Approximate values from a learned model for real and hypothetical materials

With ML-r2SCAN on a learned potential's paths, we obtain for lithium vacancy hopping in RbLiZnO2 (#119) (ion charge: 3, path: the easiest) a diffusion energy barrier of 0.97 eV. With ML-DFT (r2SCAN), we obtain for neutral v_Lu in Lu6AlSi (#12) (Lu-rich) a formation energy E_f of 1.49 eV. Calculations on neutral v_N in MgBeGe2N4 (#82) (N-rich) with ML-DFT (r2SCAN) yield a formation energy E_f of 3.28 eV. With ML-DFT (r2SCAN), we obtain for a crystalline Mo3WN4 electrode on SiO2 (remark: a learned potential made the glass; this method failed a lab check) a Φm,eff of 4.17 eV. Calculations on YHf7O12 (#29) with ML-DFT (r2SCAN) yield an estimated Eg of 0.03 eV. With ML-r2SCAN+rVV10, we obtain for neutral v_S in PtSiS3 (#12) (S-rich) a formation energy E_f of 2.55 eV. Calculations on Ga_Sn in Zn2SnO4 (#65) with ML-hybrid DFT (HSE06) (remark: further charges may be stable) yield a charge-state transition level (0/−1) referenced to the VBM of 0.63 eV. With an ML model of a learned potential, we obtain for non-crystalline GeSiTeSe (atomic ratio Ge:Si:Te:Se = 18:9:29:44) a mass per unit volume of 4.28 g/cm³. With ML-DFT (r2SCAN), we obtain for Co3Ni9Ge5 (#60) a plasma energy ħω_p of 2.15 eV. Calculations on SrO(100) [Fm-3m] on top of RbErS2(10-14) [R-3m] with ML-r2SCAN+rVV10 with HSE06 band edges (remark: 4f levels left out) yield a VBO (SrO relative to RbErS2) of -1.05 eV. Calculations on two-layer CaPTe3 with ML-r2SCAN+rVV10 (remark: this method failed a lab check) yield a work of separation of 0.250 J m⁻². Calculations on Rb2VAgPo3Se (#70) with ML-r2SCAN+rVV10 (remark: without LO-TO splitting) yield a maximum zone-center phonon frequency (no LO-TO splitting) of 313 cm-1. Calculations on the (111) surface plane of Pd15PtSn4 (#123) with ML-DFT (r2SCAN) yield a surface energy per unit area of 1.50 J m⁻². Calculations on Mo(110) on BeAl2O4(100) (olivine structure) with ML-r2SCAN+rVV10 (remark: this method failed a lab check) yield a work of separation of 1.90 J m⁻². Calculations on silver containing dissolved antimony at 900 kelvin with ML-DFT (r2SCAN) yield a segregation free energy at grain boundaries (ΔF_seg) of -0.15 eV. Calculations on Ba2ZnBiP (#11) with ML-hybrid DFT (HSE06) yield an estimated Eg of 0.75 eV.